Estimated by a model fitted to DFT

surrogate r2SCAN+rVV10 predicts that Pm-3m ZrIr3(100) with a Fm-3m Co2MnAl(111) overlayer has a work of separation of 5.7 J/m².

surrogate r2SCAN+rVV10 predicts that Cmcm BaPd(010) with a P6_3/mmc AuSn(10-11) overlayer has a work of separation of 1.77 J/m².